Rough figures, taken from calculations and perturbed at random.

The predicted transition level above valence band (+1/0) for Cu_{i}–N_{O} in α-quartz silicon(IV) oxide (P3221), using approximate r²SCAN, is 2.4 eV.
For N migration by the vacancy mechanism in SiC (F-43m, 3C, on C's site, paired with a vacancy of C, charge +2, unpaired electrons: 1), the migration barrier (in all three dimensions) at the approximate HSE06 level of theory is 4.53 eV.
If you need the binding energy (positive if they attract) (between neutral defects) for F_{i}–Y_{Ca} in alpha-calcium difluoride, approximate HSE06 gives about 7.51 eV.
For N_{O}–N_{O} in θ-aluminum(III) oxide (C2/m), approximate PBE0 gives the binding energy (positive if they attract) (N_O(-1) + N_O(-1) → N_O–N_O(-2)) as -0.12 eV.
Using approximate r2SCAN+rVV10 with HSE06 band edges, we find that the valence offset (film less substrate) for a BaTiO3(010) (Amm2)/GaAs(110) (F-43m) stack is about -3.17 eV.
For Si_{Zr}–F_{O} in monoclinic zirconium(IV) oxide, approximate HSE06 gives the metastable transition level below conduction band (+1/0) as 0.27 eV.
Question: For N_{O}–Hf_{Al} in α-aluminum(III) oxide, what is the metastable transition level above valence band (+3/+2) in approximate r²SCAN? Answer: about -0.35 eV.
The approximate r²SCAN data give the upper bound on the migration barrier (in all three dimensions) for migration of the Sb_{Si}–V_{Si} pair in 4H-carborundum (P63mc, q=-2, unpaired electrons: 1) as about 3.49 eV.
We consider interstitial La diffusion in bixbyite scandium sesquioxide (Ia-3, q=+3), for which the approximate HSE06 migration barrier (in all three dimensions) is 2.9 eV.
Result for V_{Al}–Te_{As} in zinc blende aluminium arsenide, approximate HSE06 level, transition level below conduction band (0/-1): about 1.34 eV.
For the shift of the electron barrier for substitutional Sb on Ge site 4, coordinated by 1 Ti, 1 Ge and 3 Si, in atomic layer 3 of the Si0.5Ge0.5/amorphous Ti0.33(Si,Ge)0.67 interface (sample 4), the approximate HSE06 with spin–orbit coupling value is about -0.19 eV.
The approximate r²SCAN result for the segregation energy (from the interior of Si) of gallium occupying Ge or Si lattice sites at the interface of germanium on (001)-oriented silicon (0.84×10¹⁴ per cm²) is about -0.41 eV.
Approximate r²SCAN predicts the segregation energy (from the interior of GaN) for bismuth substituted for nitrogen at the interface of AlN grown on GaN(0001) (2.85×10¹⁴ per cm²) to be 0.01 eV.
The approximate r²SCAN value of the metastable transition level above valence band (-1/-2) for F on O's site next to interstitial H in theta-Al2O3 (C2/m) is about 5.30 eV.
The approximate r²SCAN result for the segregation energy (from the interior of GaP) of interstitial Cu at the GaP/Si(001) interface (0.84×10¹⁴ per cm²) is about -0.74 eV.
Applied to 1L SnO/VS2, approximate r2SCAN+rVV10 gives the unrelaxed work of separation as 0.60 J/m².
The approximate HSE06 functional places the binding energy (positive if they attract) (between neutral defects) for H_{i}–V_{O} in rutile titanium(IV) oxide (remark: sensitive to the host's soft mode; the atom fills the vacancy) at about 1.18 eV.
Entry for TaO2(100) (P42/mnm) on Cu3Sn(100) (Pmmn): approximate r2SCAN+rVV10 work of separation = about 0.98 J/m².
